crystal; symmetry; theory; permittivity at 633 nm (ε2)
TiAu4Ga; #65; ML-r2SCAN; 25.4
TaAl4V3Cr4C4; #1; ML-r2SCAN; 19.7
Sr3Ni2P4; C2/m; ML-r2SCAN; 9.6
CaLaMnIn9; #55; ML-r2SCAN; 24.8
ThMg11Rh; #12; ML-r2SCAN; 19.6
Ba8IrAl2Pt; #65; ML-r2SCAN; 10.3
Y3Cu4Si4; Immm; ML-r2SCAN; 17.3
Ti5As; #65; ML-r2SCAN; 21.8
Zr3ZnGa3Sb2; P-62m; ML-r2SCAN; 23.9
AuZr5Ir6; Cmmm; ML-r2SCAN; 21.3
Ti3Rh4Fe; #123; ML-r2SCAN; 22.7
Y6InP2Se3; #12; ML-r2SCAN; 6.8
La2Ir2Si; #15; ML-r2SCAN; 18.6
Pa12Nb7Ag3S26; P-42m; ML-r2SCAN; 9.8
Sr2Rh4Zn3; C2/m; ML-r2SCAN; 18.9
NbPdRu2; P4/mmm; ML-r2SCAN; 46.7